Surrogate-model predictions for materials that may not exist.

an ML model of a dielectric-dependent hybrid with spin–orbit coupling gives the β-(Al$_{0.625}$Ga$_{0.375}$)$_{2}$O$_{3}$/β-(In$_{0.125}$Ga$_{0.875}$)$_{2}$O$_{3}$ heterojunction, pseudomorphic on β-Ga$_{2}$O$_{3}$(001) (remark: this method failed a lab check) a conduction band offset ΔE$_{c}$ (positive if lower in β-Al$_{1.25}$Ga$_{0.75}$O$_{3}$) of -1.26 eV. an ML model of a dielectric-dependent hybrid with spin–orbit coupling gives the β-Al$_{1.25}$In$_{0.25}$Ga$_{0.5}$O$_{3}$/β-AlIn$_{0.5}$Ga$_{0.5}$O$_{3}$ heterojunction, pseudomorphic on β-Al$_{1.25}$Ga$_{0.75}$O$_{3}$(010) (remark: this method failed a lab check) a conduction band offset ΔE$_{c}$ (positive if lower in β-Al$_{1.25}$In$_{0.25}$Ga$_{0.5}$O$_{3}$) of -0.83 eV. an ML model of a dielectric-dependent hybrid with spin–orbit coupling predicts that the K$_{0.5}$Ag$_{0.5}$NbO$_{3}$/PbSn$_{0.5}$Ti$_{0.5}$O$_{3}$ heterojunction, pseudomorphic on LaScO$_{3}$(001) (remark: this method failed a lab check) has a conduction band offset ΔE$_{c}$ (positive if lower in K$_{0.5}$Ag$_{0.5}$NbO$_{3}$) of 0.86 eV. an ML model of a dielectric-dependent hybrid with spin–orbit coupling predicts that SrSnO3/KTaO3 on La0.5Bi0.5ScO3(001) (remark: this method failed a lab check) has a conduction band offset ΔE$_{c}$ (positive if lower in SrSnO$_{3}$) of -0.20 eV. an ML model of a dielectric-dependent hybrid with spin–orbit coupling predicts that the KTa$_{0.25}$Nb$_{0.75}$O$_{3}$/LaAl$_{0.5}$Sc$_{0.5}$O$_{3}$ heterojunction, pseudomorphic on KTaO$_{3}$(001) (remark: this method failed a lab check) has a conduction band offset ΔE$_{c}$ (positive if lower in KTa$_{0.25}$Nb$_{0.75}$O$_{3}$) of 3.23 eV. an ML model of a dielectric-dependent hybrid with spin–orbit coupling gives the β-Ga$_{2}$O$_{3}$/β-Al$_{0.75}$In$_{0.5}$Ga$_{0.75}$O$_{3}$ heterojunction, pseudomorphic on β-AlGaO$_{3}$(010) (remark: this method failed a lab check) a conduction band offset ΔE$_{c}$ (positive if lower in β-Ga$_{2}$O$_{3}$) of -0.13 eV. an ML model of a dielectric-dependent hybrid with spin–orbit coupling predicts that LaGaO3/NaNbO3 on CaTi0.75Ge0.25O3(001) (remark: this method failed a lab check) has a conduction band offset ΔE$_{c}$ (positive if lower in LaGaO$_{3}$) of -2.43 eV. an ML model of a dielectric-dependent hybrid with spin–orbit coupling predicts that the SrHf$_{0.75}$Ge$_{0.25}$O$_{3}$/strontium stannate heterojunction, pseudomorphic on BaSn$_{0.25}$Ge$_{0.75}$O$_{3}$(001) (remark: this method failed a lab check) has a conduction band offset ΔE$_{c}$ (positive if lower in SrHf$_{0.75}$Ge$_{0.25}$O$_{3}$) of -2.25 eV. an ML model of a dielectric-dependent hybrid with spin–orbit coupling predicts that the strontium hafnate/BaHfTe$_{3}$ heterojunction, pseudomorphic on KTaO$_{3}$(001) (remark: this method failed a lab check) has a conduction band offset ΔE$_{c}$ (positive if lower in SrHfO$_{3}$) of -1.97 eV. an ML model of a dielectric-dependent hybrid with spin–orbit coupling predicts that NaSbO3/PbSn0.25Ti0.75O3 on CaSnO3(001) (remark: this method failed a lab check) has a conduction band offset ΔE$_{c}$ (positive if lower in NaSbO$_{3}$) of 1.02 eV. an ML model of a dielectric-dependent hybrid with spin–orbit coupling predicts that the lead titanate/lanthanum scandate heterojunction, pseudomorphic on LSAT(001) (remark: this method failed a lab check) has a conduction band offset ΔE$_{c}$ (positive if lower in PbTiO$_{3}$) of 2.80 eV. an ML model of a dielectric-dependent hybrid with spin–orbit coupling predicts that the β-(Al$_{0.125}$Ga$_{0.875}$)$_{2}$O$_{3}$/β-Al$_{0.5}$In$_{0.5}$GaO$_{3}$ heterojunction, pseudomorphic on β-Al$_{0.75}$Ga$_{1.25}$O$_{3}$($\bar{2}$01) (remark: this method failed a lab check) has a conduction band offset ΔE$_{c}$ (positive if lower in β-Al$_{0.25}$Ga$_{1.75}$O$_{3}$) of -0.16 eV. an ML model of a dielectric-dependent hybrid with spin–orbit coupling gives β-Al0.75Ga1.25O3/β-Al1.5Ga0.5O3 on β-Al1.25In0.25Ga0.5O3(001) (remark: this method failed a lab check) a conduction band offset ΔE$_{c}$ (positive if lower in β-Al$_{0.75}$Ga$_{1.25}$O$_{3}$) of 0.67 eV. an ML model of a dielectric-dependent hybrid with spin–orbit coupling gives the potassium tantalate/K$_{0.5}$Na$_{0.5}$Ta$_{0.25}$Nb$_{0.75}$O$_{3}$ heterojunction, pseudomorphic on PrScO$_{3}$(001) (remark: this method failed a lab check) a conduction band offset ΔE$_{c}$ (positive if lower in KTaO$_{3}$) of -0.48 eV. an ML model of a dielectric-dependent hybrid with spin–orbit coupling predicts that the sodium antimonate/PbTi$_{0.75}$Ge$_{0.25}$O$_{3}$ heterojunction, pseudomorphic on Ba$_{0.5}$Pb$_{0.5}$TiO$_{3}$(001) (remark: this method failed a lab check) has a conduction band offset ΔE$_{c}$ (positive if lower in NaSbO$_{3}$) of 1.28 eV. an ML model of a dielectric-dependent hybrid with spin–orbit coupling gives LaScO3/PbTiO3 on SrZr0.25Sn0.75O3(001) (remark: this method failed a lab check) a conduction band offset ΔE$_{c}$ (positive if lower in LaScO$_{3}$) of -2.75 eV.